A machine-learned model estimated all of the following values to approximate the stated functional; they are not calculations or measurements. Some random noise has been added.

The binding energy of the complex (neutral defects, energy cost of separating the pair) that surrogate DFT-HSE06 assigns to an Ag–Nb defect pair (Ag<sub>i</sub>–Nb<sub>W</sub>) in 2H-Se<sub>2</sub>W (P6<sub>3</sub>/mmc) is 1.4 eV.
The relaxed work of separation (impurity left on the energetically preferred surface) that surrogate r2SCAN+rVV10 assigns to the CuAu(101)/Hf-terminated HfB2(0001) interface with 7.8e14 fluorine atoms per square centimetre (remark: this method has passed no lab check, and failed one on pairs that react) is 1.2 J/m2.
In this work, the Eb (neutral pair from neutral constituents, isolated defects minus complex) for the complex formed by As on the Te site and C on the Zn site in ZnTe at the surrogate DFT-HSE06 level is 1.8 eV.
The entry for one gold atom in an interstitial position at the buried interface of a-Y0.9Hf0.1O1.55-covered SiGe3(001) (remark: an idealized interface; a learned potential made the glass) records the surrogate DFT-r2SCAN segregation energy (negative when the best interface site is more stable than a site inside the semiconductor) as -2.1 eV.
Method: surrogate DFT-HSE06; property: E_bind for neutral pair from neutral constituents (positive = bound); structure: Bi on Ge's site next to Zr on Ge's site in diamond-cubic Ge (Fd-3m); value: about 1.9 eV.
Based on surrogate DFT-HSE06, the binding energy (energy released on pairing) for neutral pair from neutral constituents for the C_Ge–Ni_Si complex in zinc blende Si0.5Ge0.5 (chemically ordered alloy) is estimated at 0.28 eV.
[surrogate DFT-r2SCAN] The relaxed separation work for Nb(110) deposited over 3.0 chromium atoms per square nanometre on GaN(10-10) (remark: not checked against measurements) is 2.5 J/m2.
If you need the interfacial work of separation (both surfaces relaxed, impurity retained by the one that binds it more strongly) for the W(110)-on-Y2SiO5(-111) interface carrying a sheet density of 1.2e15 chlorine atoms per cm² (remark: this method failed a lab check: a work of adhesion's change between two substrates), surrogate r2SCAN+rVV10 gives 0.8 J/m2.
We consider the tungsten interstitial at the buried interface of a-Al2Hf2O7-covered Si(001) (remark: an idealized interface; a learned potential made the glass), for which the surrogate DFT-r2SCAN energy of segregation (dopant at the optimal interface site minus dopant in the semiconductor) is about -0.3 eV.
The surrogate DFT-r2SCAN functional places the relaxed work of separation (impurity left on the energetically preferred surface) for TiN(001) on CaF2(110) with 4.8 atoms/nm² of nitrogen where the two meet (remark: not checked against measurements) at about 0.51 J/m2.
For interstitial carbon at an interface site in the HfGa3/Si(110) stack (remark: an idealized interface), the interface segregation energy (lowest-energy interface site minus semiconductor bulk site) at the surrogate DFT-r2SCAN level of theory is about -2.4 eV.
The table lists the surrogate r2SCAN+rVV10 impurity-modified work of separation for the Ni(001)/Y2SiO5(001) boundary decorated with 8.3 atoms of carbon per square nanometre (remark: this method failed a lab check: a work of adhesion's change between two substrates) as about 1.4 J/m2.
This section concerns a single magnesium atom replacing Ge at the interface between NbGe2 and Ge(110) (remark: an idealized interface), whose segregation energy (negative when the best interface site is more stable than a site inside the semiconductor) in surrogate DFT-r2SCAN is -1.86 eV.
If you need the relaxed separation work for the Cd(0001)/zinc blende-structured SiC(110) boundary decorated with an amount of hydrogen equivalent to 1/3 ML (remark: not checked against measurements), surrogate DFT-r2SCAN gives 0.6 J/m2.
The binding energy E<sub>b</sub> (> 0 is attractive) for neutral defects for a defect pair of interstitial Nb and a vacancy on the As sublattice (Nb<sub>i</sub>–V<sub>As</sub>) in CuAu-I ordered In<sub>0.5</sub>Ga<sub>0.5</sub>As (atomically ordered alloy), according to surrogate DFT-HSE06, is 1.6 eV.
Within the surrogate r2SCAN+rVV10 approximation, the film-substrate work of separation (including relaxation, with the impurity remaining on the surface where it is more stable) for Sn(100) deposited over chlorine at a dose of 1.0e15 cm^-2 on CeO2(111) (remark: this method failed a lab check: a work of adhesion's change between two substrates) takes the value about 0.5 J/m2.
